Approximate values from a learned model for known or invented materials (not first-principles results)

crystal  symmetry  case  theory  remark  result
RuCr₄Mo  F-43m  -  ML-DFT (LDA)  -  G-modulus 101 GPa
crystalline Y₃Ta/a-HfO₂ interface  -  -  ML-DFT-r2SCAN  a learned potential made the glass  work of separation W_sep without relaxation 4.08 J/m2
interface between C₄₉-TiSi₂ and aluminum nitride (0001)  -  -  ML-DFT-r2SCAN  -  interfacial energy per unit area (γ_int) 2.02 J/m2
Hf2Cu17  R-3m  -  ML-DFT-r2SCAN  -  G-modulus 56 GPa
NaRbSe  P-3c1  -  ML-r2SCAN+rVV10  -  formation enthalpy -1.29 eV/atom
Ni₂LiLaAs₂  P-3m1  -  ML-DFT-r2SCAN  -  G-modulus 52 GPa
AcAl3FeN5  Pna21  -  ML-DFT-r2SCAN  -  static ε_r 16.9
Ga₃Ho₄Ge  Pmm2  (0 0 1) face  ML-RPBE  -  RPBE ΔE_ads(*N) -0.80 eV
scandium tantalate (ScTaO₄)  C2/m  Sc vacancy hopping, ion charge: 3, path: the easiest  ML-r2SCAN on a learned potential's paths  -  diffusion barrier 1.86 eV
amorphous 51Ta₂O₅–49Al₂O₃ (mol%)  -  -  ML-r2SCAN+rVV10  a learned potential made the glass  Young's modulus E 110 GPa
CdTlCsTe₂Se  Cc  -  ML-r2SCAN+rVV10  -  estimated energy gap 1.01 eV
SrBa₂As₂S₆  Cc  neutral Sr vacancy (VSr), Sr-rich  ML-r2SCAN+rVV10  -  formation energy E_f 7.05 eV
amorphous 51.9La₂O₃–33.3Ta₂O₅–9.3TeO₂–5.6ZrO₂ (mol%)  -  -  ML-DFT-r2SCAN  a learned potential made the glass  static dielectric constant 21.9
CrEr₁₅Cu₁₆O₂₄S₈  P1  -  ML-DFT-r2SCAN  4f levels left out  estimated energy gap 1.17 eV
CoZn₇Se₈  F-43m  -  ML-r2SCAN+rVV10  -  bulk modulus B 67 GPa
amorphous Zr₃₉Ca₃₁Hf₁₅Cu₁₅  -  -  ML-DFT-r2SCAN  a learned potential made the glass  ρ 5.20 g cm⁻³